Estimates, from a fitted model

# ML-estimated Poisson's ratio; ML-estimated total thermal conductivity [W/(m K)]; ML-estimated Debye characteristic temperature [K]; ML-estimated volume per atom [Å³]; ML-estimated highest phonon frequency [cm⁻¹]
Zr2TiNb2V2 is 0.38 10.8 237 18.4 289
rhombohedral Ge₀.₉₉In₀.₀₁Te [R3m] is 0.25 1.80 213 27 136
hexagonal RuCN₂ [P6₃/mmc] is 0.33 28.9 485 10.6 1994
hexagonal ScH₃ [P6₃/mmc] is 0.22 12.4 710 7.8 1598
FeONi is 0.35 14.5 384 10.7 443
Al₂.₃Pt₁.₇ is 0.29 70 374 15.5 353
SbPd₃ is 0.40 14.4 213 16.1 201
BaSm2Gd2BeO8 is 0.28 1.64 393 14.1 768
cubic Hf₃Zr₂C₃P₂ [Fm-3m] is 0.21 21.8 483 14.6 597
LuSiNi is 0.27 16.4 323 16.1 351
PO₂ is 0.25 5.0 350 13.5 1339
HfZrTaNb₂O₄ is 0.29 10.6 408 13.4 601
cubic HfTi₄NO₄ [Fm-3m] is 0.28 9.1 514 10.9 649
Na₃LaI₆ is 0.30 0.52 127 40 164
TiNbMn is 0.33 17.4 369 15.6 331
Ba₂CO₄ is 0.35 2.08 255 16.7 1424
F₃Ge₅ is 0.26 4.50 250 18.6 377
Rb₅AlSiF₁₂ is 0.27 0.88 274 17.1 716
H₄AlN₃ is 0.23 6.1 534 8.6 3420
SrH₄Ru₃S₄O₂₁ is 0.28 2.55 374 11.6 2155
B₂Ni is 0.30 49.6 743 7.7 860
Cu₂AgSbSe₄ is 0.35 1.15 208 24 220
Ti3Sn is 0.33 8.5 297 17.9 283
Rb₄PbCl₈ is 0.30 0.470 140 34 251